According to ML-r2SCAN+rVV10, the interface between Y(0001) and rock salt-type TaC(001) (remark: this method failed a lab check) has a work of separation of 2.9 J/m².

According to ML-r2SCAN+rVV10, the interface between Co(0001) and Co-terminated FeSi-type CoSi(111) (remark: this method failed a lab check) has a work of separation of 3.8 J/m².

According to ML-r2SCAN+rVV10, the interface between Sr(111) and rock salt-type LiF(110) (remark: this method failed a lab check) has a work of separation of 0.4 J/m².

According to ML-r2SCAN+rVV10, Cu3Au(111) on BaF2(111) (fluorite structure) (remark: this method failed a lab check) has a work of separation of 0.5 J/m².

At the ML-r2SCAN+rVV10 level, the interface between Zn(0001) and rock salt-type HfC(001) (remark: this method failed a lab check) shows a work of separation of 1.7 J/m².

At the ML-r2SCAN+rVV10 level, the interface between Sn(100) and berlinite-type AlPO₄(10−12) (remark: this method failed a lab check) shows a work of separation of 0.3 J/m².

According to ML-r2SCAN+rVV10, the interface between Bi(0001) and delafossite-type PdCoO₂(01−11) (remark: this method failed a lab check) has a work of separation of 1.1 J/m².

According to ML-r2SCAN+rVV10, the interface between CuAu(101) and FeB-type TiSi(110) (remark: this method failed a lab check) has a work of separation of 2.5 J/m².

At the ML-r2SCAN+rVV10 level, the interface between Bi(0001) and fluorite-type BaF₂(111) (remark: this method failed a lab check) shows a work of separation of 0.2 J/m².

At the ML-r2SCAN+rVV10 level, W(110) on ZnO(10−10) (wurtzite structure) (remark: this method failed a lab check) shows a work of separation of 2.4 J/m².

According to ML-r2SCAN+rVV10, the interface between AgMg(110) and MoN-terminated δ-MoN-type MoN(11−20) (remark: this method failed a lab check) has a work of separation of 2.3 J/m².

At the ML-r2SCAN+rVV10 level, the interface between Ga(010) and pseudobrookite-type Ta₃N₅(011) (remark: this method failed a lab check) shows a work of separation of 1.2 J/m².